crystal & symmetry & case & theory & result \\
\hline
AsLuO6Te & P-1, No. 2 & - & ML-DFT (r2SCAN) & mean lattice thermal conductivity with one isotope of each element at 300 K by the Boltzmann equation in r2SCAN 3.14 W/(m K) \\
As2BaCa3Mn8N6 & Cmc2_1, No. 36 & T = 300 K & ML-DFT (r2SCAN) & isotopically pure lattice thermal conductivity 4.0 W/(m K) \\
Ag3P2Rb3 & R-3m, No. 166 & - & ML-r²SCAN+rVV10 & mean lattice thermal conductivity with one isotope of each element at 300 K by the Boltzmann equation in r2SCAN 0.85 W/(m K) \\
C7H11KO9S & P-1 & at 300 K & ML-DFT (r2SCAN) & isotopically pure lattice thermal conductivity 1.15 W/(m K) \\
Co2O7V2 & P2_1, No. 4 & temperature: 300 & ML-DFT (r2SCAN) & mean lattice thermal conductivity with one isotope of each element at 300 K by the Boltzmann equation in r2SCAN 3.5 W/(m K) \\
AlNaS4Zn2 & I-42m, No. 121 & T = 300 K & ML-DFT (r2SCAN) & isotopically pure lattice thermal conductivity 5.6 W/(m K) \\
Ag2Dy5Li3Te10 & P1, No. 1 & - & ML-DFT (r2SCAN) & mean lattice thermal conductivity with one isotope of each element at 300 K by the Boltzmann equation in r2SCAN 0.77 W/(m K) \\
HoNaO6Ti2 & Pmn2_1, No. 31 & - & ML-DFT (r2SCAN) & mean lattice thermal conductivity with one isotope of each element at 300 K by the Boltzmann equation in r2SCAN 3.4 W/(m K) \\
GaKP2S7 & C2, No. 5 & temperature: 300 & ML-DFT (r2SCAN) & mean lattice thermal conductivity with one isotope of each element at 300 K by the Boltzmann equation in r2SCAN 0.54 W/(m K) \\
BiK5Se4 & P222_1, No. 17 & - & ML-r²SCAN+rVV10 & mean lattice thermal conductivity with one isotope of each element at 300 K by the Boltzmann equation in r2SCAN 0.49 W/(m K) \\
AlGe2P3S9 & Pna21 & at 300 K & ML-r²SCAN+rVV10 & isotopically pure lattice thermal conductivity 1.16 W/(m K) \\
AlCaLu3O9Si & P2_1/c, No. 14 & - & ML-DFT (r2SCAN) & mean lattice thermal conductivity with one isotope of each element at 300 K by the Boltzmann equation in r2SCAN 1.93 W/(m K) \\